Machine-learning estimates, not calculations

crystal, method, remark, work of separation [J/m²]
P4/mmm FePt(100) on P63/mmc MoS2(0001), surrogate r²SCAN+rVV10, this method failed a lab check: work of separation, 1.5
LiTl(100) on a CdSnAs2(110) substrate, surrogate r²SCAN+rVV10, this method failed a lab check: work of separation, 1.2
HfSi(110) on a Hf5Si3(10-10) substrate, surrogate r²SCAN+rVV10, -, 4.1
Ba2HfS4(001) on a NaHoS2(10-14) substrate, surrogate r²SCAN+rVV10, -, 0.5
CoSi2(110) on a ZrGe2(001) substrate, surrogate r²SCAN+rVV10, -, 2.5
NbB2(0001) on a ZrNi3(10-11) substrate, surrogate r²SCAN+rVV10, -, 5.4
Pd(111) on a NiS(10-11) substrate, surrogate r²SCAN+rVV10, -, 2.5
TmIn3(100) on a LaZn(111) substrate, surrogate r²SCAN+rVV10, -, 2.1
SrRuO3(010) on a Zr3Ge(100) substrate, surrogate r²SCAN+rVV10, -, 5.2
R-3m RbDyS2(10-11) on Pnma LaAsTe(001), surrogate r²SCAN+rVV10, -, 0.9
AgBr(111) on a NaErS2(0001) substrate, surrogate r²SCAN+rVV10, -, 1.1
Os(0001) on a BaMg2Sb2(10-11) substrate, surrogate r²SCAN+rVV10, this method failed a lab check: work of separation, 1.7
NiAl(110)/MoB2(01−12), surrogate r²SCAN+rVV10, "this method has passed no lab check, and failed one on pairs that react", 3
PrCd(110) on a TaSi2(10-10) substrate, surrogate r²SCAN+rVV10, -, 2.7
Al(001)/TiO2-terminated BaTiO3(001), surrogate r²SCAN+rVV10, this method failed a lab check: a work of adhesion's change between two substrates, 1.4
ZrH2(112) on a Zr2InN(0001) substrate, surrogate r²SCAN+rVV10, -, 2.4
AgCuS(110) on a Sm2O2Se(01-11) substrate, surrogate r²SCAN+rVV10, -, 0.6
RuAl(110)/SrMoO4(001), surrogate r²SCAN+rVV10, this method failed a lab check: a work of adhesion's change between two substrates, 0.9
Rb2SnCl6(100) on an AuI(001) substrate, surrogate r²SCAN+rVV10, -, 0.2
CoGe2(110) on a RbAu(110) substrate, surrogate r²SCAN+rVV10, this method failed a lab check: work of separation, 1.1
Cmmm Nb5B6(010) on Cmcm CaTi2O4(010), surrogate r²SCAN+rVV10, -, 3.9
SrCl2(110) on an AlPO4(10-10) substrate, surrogate r²SCAN+rVV10, -, 0.8
NbAs2(20-1) on a HfSiS(001) substrate, surrogate r²SCAN+rVV10, -, 0.9
Nb(111) on a SrF2(111) substrate, surrogate r²SCAN+rVV10, this method failed a lab check: work of separation, 0.9